Q: What does ML-r²SCAN give for the (01-11) face of trigonal Nb-Mg-Al compound Nb3MgAl8 (P3m1)?
A: The surface energy γ is 1.53 J/m^2.

Q: What does ML-r²SCAN give for the (11-20) surface of Bi3S4F (R3m)?
A: The surface energy γ is 0.36 J/m^2.

Task: estimate the ML-r²SCAN result for the (0 1 0) face of orthorhombic LaS3Os4Ga12 (Imm2).
Answer: surface energy γ 0.98 J/m^2

Q: What does ML-r²SCAN give for the (0 1 0) face of orthorhombic Zr-Al-Au compound ZrAlAu2 (Pmmn)?
A: The surface energy γ is 1.44 J/m^2.

Q: What does ML-r²SCAN give for the (210) surface of ScNiPdGa (F-43m)?
A: The surface energy γ is 1.60 J/m^2.

Q: What does ML-RPBE give for the (1 0 5) face of orthorhombic potassium bismuth telluride (K2BiTe3) (Immm)?
A: The surface energy γ is 0.05 J/m^2.

Q: What does ML-r²SCAN give for the (0 1 -1) face of triclinic Mg-Pb compound Mg13Pb2 (P-1)?
A: The surface energy γ is 0.59 J/m^2.

Q: What does ML-r²SCAN give for the (0 0 1) face of tetragonal Ir-Pt-Au compound IrPt2Au (P4/mmm)?
A: The surface energy γ is 1.26 J/m^2.

Q: What does ML-r²SCAN give for the (0001) face of trigonal strontium magnesium indium silicide (SrMg2InSi) (P-3m1)?
A: The surface energy γ is 0.73 J/m^2.

Q: What does ML-r²SCAN give for the (103) surface of Lu2Ga (Pnma)?
A: The surface energy γ is 1.33 J/m^2.

Q: What does ML-r²SCAN give for the (112) surface of CuW2B4 (Immm)?
A: The surface energy γ is 1.91 J/m^2.

Task: estimate the ML-r²SCAN result for the (110) surface of SrIn2Ag2Pd5O14 (Imma).
Answer: surface energy γ 1.16 J/m^2